Approximate values from a learned model for materials that may not exist (not calculations).

We ran ML-HSE06 on amorphous Si67Al22La11 oxide (remark: a learned potential made the glass) and found that its estimated Eg (with band tails) is 5.72 eV.